A fitted model's guesses for materials that may not exist.

Calculations on BaRaCo4Si4O14 (C2/c) with ML-r2SCAN+U yield a Weiss temperature of -13 K.

With ML-r2SCAN+U, we obtain for Mg2CrTa2O8 (C2/c) a CB1–CB2 separation within the CBM spin channel of 0.0 eV.

Calculations on NaSnSe3 (P-1) with ML-r2SCAN+rVV10 yield a single-crystal elastic constant C13 of 14 GPa.

Calculations on FeCoP2 (Pmn21) with ML-DFT-r2SCAN yield an E_coh per atom of 4.5 eV per atom.